Machine-learning estimates, not calculations

Compound & Theory & Remark & W$_{sep}$ [J m⁻²] \\
\hline
Y(0001) coating on LiTaO$_{3}$(10−10) & estimated r²SCAN+rVV10 & this method failed a lab check: a work of adhesion's change between two substrates & 2.07 \\
I4/mmm SrO2(001) on P-3m1 Li2CeP2(0001) & estimated r²SCAN+rVV10 & - & 0.67 \\
film of tetragonal InGaSb$_{2}$(001) [zincblende (100)] on trigonal Te(10-10) & estimated r²SCAN+rVV10 & - & 0.42 \\
film of orthorhombic NiSi(011) on cubic NbC(100) & estimated r²SCAN+rVV10 & - & 2.22 \\
film of orthorhombic ThS$_{2}$(100) on orthorhombic Rh$_{2}$S$_{3}$(100) & estimated r²SCAN+rVV10 & - & 0.68 \\
film of orthorhombic YSi(001) on cubic MgAu(110) & estimated r²SCAN+rVV10 & - & 1.7 \\
film of orthorhombic Pt$_{3}$Ge$_{2}$(100) on tetragonal Pt$_{2}$Si(101) & estimated r²SCAN+rVV10 & - & 2.87 \\
P-6m2 MoP(0001) on I4/mmm Gd2BiO2(001) & estimated r²SCAN+rVV10 & - & 3.41 \\
film of cubic ScAl$_{3}$(110) on tetragonal TiH$_{2}$(101) & estimated r²SCAN+rVV10 & - & 1.76 \\
F-43m GaN(110) on Pbam Ca2SnO4(010) & estimated r²SCAN+rVV10 & - & 2.48 \\
film of cubic HfB$_{12}$(110) on cubic CsBr(110) & estimated r²SCAN+rVV10 & this method failed a lab check: work of separation & 0.82 \\
film of cubic Rb$_{2}$TeCl$_{6}$(111) on t-ZrO$_{2}$(101) & estimated r²SCAN+rVV10 & - & 0.45 \\